Estimates for ideal, clean interfaces

P-3m1 Hf2N2S(0001) on R3c BiAlO3(11-20); surrogate r2SCAN+rVV10; work of separation 1.51 J/m²
NiSb2(010)/YRh2(110) interface; surrogate r2SCAN+rVV10; work of separation 2.67 J/m²
Mg(0001)/Sr2NI(11-20) interface; surrogate r2SCAN+rVV10 (remark: this method failed a lab check: work of separation); work of separation 0.66 J/m²
Li2PdO2(011)/AlTaO4(001) interface; surrogate r2SCAN+rVV10; work of separation 0.64 J/m²